Calculated results with some random noise added

approximate HSE06 predicts that N on O's site next to a vacancy of O in polar orthorhombic HfO2 (remark: a level of N_O–v_O may be missing) has a binding energy associated with N_O(-1) + v_O(-2) → N_O–v_O(-3) of -0.51 eV.